Estimates from a network trained on simulations for possibly hypothetical materials (not simulated directly):

At the ML-DFT-HSE06 level, interstitial H in LiFe(SeO4)2 (C2/m) (remark: further charges may be stable) shows a trap level E_t − E_v (-/0) of 2.89 eV.
According to ML-r²SCAN with HSE06 band edges, a Be substitutional on B (Be_B) in Mg2(BO3)F (Pnma) (remark: further charges may be stable) has a trap level E_t − E_v (-/0) of 1.86 eV.
At the ML-DFT-HSE06 level, an O substitutional on P (O_P) in Ag3PS4 (Pmn21) (remark: further charges may be stable) shows a trap level E_t − E_v (-/0) of 1.18 eV.
According to ML-r²SCAN+rVV10 with HSE06 band edges, Te vacancy in Cu2MnWTe5 (P-421m) (remark: further charges may be stable) has a trap level E_t − E_v (-/0) of 1.03 eV.